Estimated by a model fitted to DFT

TaRu (111) [P4/mmm]/SrPd₂ (110) [Fd3̄m] interface | ML-estimated r2SCAN+rVV10 | work of separation 3.61 J/m²